Machine-learning estimates for known or invented materials

Task: estimate the ML-r2SCAN+rVV10 result for a-InSnGaOx (In:Sn:Ga = 50:39:11) (remark: a learned potential made the glass).
Answer: formation energy -1.79 eV/atom

Q: What does ML-r²SCAN give for the (01-15) surface of LuZr2N2 in R-3m?
A: The work function is 3.13 eV.

Q: What does ML-r²SCAN give for a (10-1) slab of monetite (dicalcium phosphate) in P1, No. 1 (from the bulk band edges)?
A: The ionization potential is 7.22 eV.

Task: estimate the ML-r2SCAN with HSE06's shift result for a-Se0.43Te0.27Ge0.17Si0.13 (remark: a learned potential made the glass; this method failed a lab check).
Answer: estimated Tauc gap 1.08 eV

Q: What does ML-r²SCAN give for Sr2GdSbO6 in C2, No. 5?
A: The electronic permittivity is 3.72.

Task: estimate the ML-r2SCAN+rVV10 result for amorphous aluminum zirconium titanium oxynitride (Zr/(Al+Zr+Ti) = 0.32, Ti/(Al+Zr+Ti) = 0.24, N/(N+O) = 0.5) (remark: a learned potential made the glass).
Answer: density 4.31 g/cm³

Q: What does ML-r²SCAN give for Re solute in Al at 500 K?
A: The free energy of segregation to grain boundaries is -0.30 eV.

Q: What does ML-r²SCAN give for Mo3IrPtB3 in P3m1?
A: The estimated band gap is 0.00 eV.

Q: What does ML-r²SCAN give for a-Se0.37As0.28Sr0.25Ta0.1 (remark: a learned potential made the glass)?
A: The static dielectric constant is 15.0.

Q: What does ML-r2SCAN+U+rVV10 give for NH4MnBr3 in P63, No. 173?
A: The mean electron mass is 0.69 electron masses.

Q: What does an ML model of a learned potential give for amorphous Si93Sc7 oxide?
A: The density is 2.24 g/cm³.

Q: What does ML-r²SCAN give for magnesium antimonate (MgSb2O6) in P321, No. 150?
A: The electronic permittivity is 3.83.

Task: estimate the ML-r2SCAN with HSE06 band edges result for a substitutional Zr impurity at the In site in indium sulfide (In2S3) in I41/amd, No. 141 (remark: further charges may be stable).
Answer: transition level above valence band (+1/0) 1.85 eV

Task: estimate the ML-r2SCAN+U result for Na2CaVO(PO4)2 in Pnma.
Answer: hole mass 18.3 m_e

Task: estimate the ML-r²SCAN result for NaYBeF6 in P-3, No. 147.
Answer: bulk modulus 57 GPa

Task: estimate the ML-r2SCANh result for Cu2MgSbSeS3 in Cm, No. 8.
Answer: electronic permittivity 8.1